Estimates, from a fitted model

For each compound: ML-estimated band-gap energy [eV]; ML-estimated bulk modulus K [GPa]; ML-estimated shear modulus μ [gigapascals]; ML-estimated thermal conductivity [W/(m K)]
Cu7SiSe5I is 1.77 66 23.2 0.8
LiGaTe0.2S1.8 is 3.51 48 21.2 4.0
K0.05Na0.95AlSi2O6 is 8.19 130 84 5.9
NaTa3(BiO3)4 is 3.41 100 53 1.2
Sr2Mg3H10 is 3.71 45 32.5 4.1
CsNb3Ge2O12 is 3.69 90 51 2.0
Ag2IBr is 2.52 27 5.4 0.22
Be0.24Cu0.76O is 1.76 140 45.5 7.0
CdTi4(CoO4)3 is 2.03 190 77 2.4
ScReTeSe2Cl13 is 2.06 11 6.2 0.73
Rb2Hg3Te4 is 1.59 20 9.7 0.35
Ni0.98Co0.02WO4 is 2.89 180 71 4.5
BaYO(BO3) is 5.82 100 44.2 2.6
AgMoP0.5As0.5O6 is 2.80 64 23.4 1.2
RbAg5Te5Se6 is 0.99 27 10.4 0.61
Sr2Mn2TeO7 is 2.67 120 55 2.2
RePBr8O (Pnma) is 1.69 9 5.3 0.75
La2Ba(TeO)2 is 2.55 53 25.6 1.9
Cs2SnI4.7Br1.3 is 1.43 10 5.2 0.39
Y(LaS2)3 is 2.28 74 33.3 1.4
Tl0.5In0.8Sn0.5Se2 is 1.27 31 15.9 0.50
Sr0.99Ba0.01O0.96 (Fm-3m) is 5.70 90 58 7.3
LiSn2N3 is 2.04 110 70 20
CsSrBr1.2Cl1.8 is 7.00 21 9.9 0.79
Gd2S0.05Se0.95O2 is 3.63 110 59 4.7
LaMg3P3 (P6_3/mmc) is 1.16 59 38.9 3.5
Mg0.4Zn0.6O is 4.17 130 48.2 18
RbGdZnTe3 is 2.04 22 12.8 0.9
Sr0.0201Ir0.6499S2 is 1.65 120 78 9
Ru0.75Ir0.25O2 is 0.48 280 100 35
Sr5Ca0.02Cd1.98Sb5F (Cmcm) is 0.57 42 23.6 0.8
Rb0.75Cs0.25In5S6 is 2.24 29 16.3 0.9